Estimates for ideal, clean interfaces

With surrogate r2SCAN+rVV10, we obtain for C2/m TaSb2(20-1) on R-3m NaScO2(10-14) (remark: this method failed a lab check: work of separation) a work per unit area to separate the interface into two free surfaces of 0.41 J/m^2.
Calculations on Ag2ZnSnS4(001) [I-42m]/SmSI(0001) [R-3m] with surrogate r2SCAN+rVV10 yield a work per unit area to separate the interface into two free surfaces of 0.31 J/m^2.
Calculations on TaSi2(0001) [P6_422]/MoS2(0001) [P6_3/mmc] with surrogate r2SCAN+rVV10 (remark: this method failed a lab check: work of separation) yield a work per unit area to separate the interface into two free surfaces of 0.75 J/m^2.
With surrogate r2SCAN+rVV10, we obtain for Mo2C(010) [Pbcn]/Mo5Si3(101) [I4/mcm] a work per unit area to separate the interface into two free surfaces of 5.04 J/m^2.
With surrogate r2SCAN+rVV10, we obtain for SrTiO3(100) [Pm-3m]/Sr2Ta2O7(010) [Cmcm] a work per unit area to separate the interface into two free surfaces of 1.39 J/m^2.
With surrogate r2SCAN+rVV10, we obtain for TmIn3(110) [Pm-3m]/PtO2(110) [Pnnm] (remark: this method failed a lab check: work of separation) a work per unit area to separate the interface into two free surfaces of 3.9 J/m^2.
With surrogate r2SCAN+rVV10, we obtain for Pm-3m TbHg(100) on P63/mmc Co(0001) a work per unit area to separate the interface into two free surfaces of 3.51 J/m^2.
With surrogate r2SCAN+rVV10, we obtain for ZrTe3(001) [P2_1/m]/FeAl6(001) [Cmcm] a work per unit area to separate the interface into two free surfaces of 0.82 J/m^2.
With surrogate r2SCAN+rVV10, we obtain for ZrRu(100) [Pm-3m]/SiGe(110) [F-43m] (remark: this method failed a lab check: work of separation) a work per unit area to separate the interface into two free surfaces of 4.43 J/m^2.
Calculations on K3Sb(10-10) [P6_3/mmc]/6H SiC(0001)B with surrogate r2SCAN+rVV10 yield a work per unit area to separate the interface into two free surfaces of 1.96 J/m^2.
With surrogate r2SCAN+rVV10, we obtain for PrH2(111) [Fm-3m]/Hf3Al3C5(0001) [P6_3/mmc] a work per unit area to separate the interface into two free surfaces of 1.81 J/m^2.
Calculations on P63/mmc Re(10-11) on Pbcn BiVO4(010) with surrogate r2SCAN+rVV10 (remark: this method failed a lab check: work of separation) yield a work per unit area to separate the interface into two free surfaces of 1.64 J/m^2.
With surrogate r2SCAN+rVV10, we obtain for NiAl(110) [Pm-3m]/V(110) [Im-3m] a work per unit area to separate the interface into two free surfaces of 4.14 J/m^2.
Calculations on P63/mmc Ti3SiC2(0001) on Cmcm ScSi(001) with surrogate r2SCAN+rVV10 yield a work per unit area to separate the interface into two free surfaces of 3.13 J/m^2.
Calculations on YPt2(110) [Fd-3m]/GaN(10-10) [P6_3mc] with surrogate r2SCAN+rVV10 (remark: this method failed a lab check: work of separation) yield a work per unit area to separate the interface into two free surfaces of 2.38 J/m^2.
Calculations on SrZn2As2(0001) [P-3m1]/Ba2ZrS4(001) [I4/mmm] with surrogate r2SCAN+rVV10 yield a work per unit area to separate the interface into two free surfaces of 0.73 J/m^2.